Output of a DFT surrogate for possibly hypothetical materials (not first-principles results).

[ML-DFT-HSE06] RbNa3Sn4Se6 [P21/c], Bi on Se's site (remark: further charges may be stable): transition level above valence band (0/-1) = 0.6 eV
[ML-r²SCAN with HSE06 band edges] VLaO4 [I41/amd], Si_V (remark: further charges may be stable): transition level above valence band (0/-1) = 1.5 eV